Estimates, from a fitted model

# ML-estimated formation energy [eV/at.]; ML-estimated thermal conductivity [W/(m K)]; ML-estimated average atomic volume [Å³]; ML-estimated bulk modulus K [gigapascals]
BiS0.1Se0.9I, -0.36 0.59 31.8 23.2
potassium hydride KH2, -0.25 4.7 17.60 14.2
B3PBr6, -0.54 2.1 27.4 9.8
Ga2Ti2O7, -2.8 3.9 11.57 142
intermetallic SrPt3, -0.58 28 18.52 145
Na2H2S5Se, -0.47 1.0 20.4 15.6
tantalum thallium fluoride TaTl3F8, -2.7 0.60 17.87 23.8
cesium iron hydride Cs5Fe3H14, -0.20 1.4 16.92 17.6
Cs2TaF7, -3.4 0.9 19.37 16.4
Sn4Ag13, -0.04 66 18.36 88
AuSeBr7, -0.19 0.64 32.7 10.8
TeBr2, -0.32 1.0 33.8 13.2
barium chromium oxide Ba5CrO8, -2.8 1.2 18.27 68
Cu1.44Ag0.36S, -0.22 0.61 16.27 74
CrOI, -1.5 5.8 20.4 30.2
La6K3TbGe3I12, -1.5 0.55 40.2 20.1
BrF, -0.58 1.3 21.9 9.6
BaBi2Te4, -0.66 0.78 35.8 32.7
Na3FePAs, -0.50 2.1 21.8 33.0
Yb3Ru5O12, -2.0 5.2 11.49 191
intermetallic V2FeCo, -0.19 17 12.30 192
Li2Nd2PCl5, -2.2 1.0 22.7 38.0
Mn3Co5, -0.13 35 11.97 147
cadmium erbium telluride CdEr2Te4, -1.2 1.2 33.4 45.2